Values estimated by a neural network for possibly hypothetical materials (not simulated directly).

[ML-r2SCAN] Ir with Ru in solid solution (600 K): grain boundary segregation free energy = -0.07 eV